Surrogate-model predictions

ML-r²SCAN+rVV10 predicts that monoclinic Ba2ZnO3(010) on cubic PbF2(110) has a work of separation of 0.59 J/m².
ML-r²SCAN+rVV10 gives tetragonal Ta2Se(001) on orthorhombic SrSn(111) a work of separation of 0.62 J/m².
ML-r²SCAN+rVV10 gives cubic LuIr2(110) on tetragonal NbIr(101) a work of separation of 4.32 J/m².
ML-r²SCAN+rVV10 gives Cmce Ga(111) on Pnma YCuS2(001) (remark: this method failed a lab check: work of separation) a work of separation of 0.66 J/m².
ML-r²SCAN+rVV10 predicts that orthorhombic TaB(010) on hexagonal TaB2(0001) has a work of separation of 6.06 J/m².
ML-r²SCAN+rVV10 gives P63mc MoN(11-20) on P63/mmc Hf3Al3C5(0001) a work of separation of 3.52 J/m².
ML-r²SCAN+rVV10 gives cubic NbN(100) on monoclinic LaTaO4(001) (remark: this method failed a lab check: work of separation) a work of separation of 1.11 J/m².
ML-r²SCAN+rVV10 gives orthorhombic Co2Si(001) on tetragonal ZrO2(001) (remark: this method failed a lab check: work of separation) a work of separation of 1.42 J/m².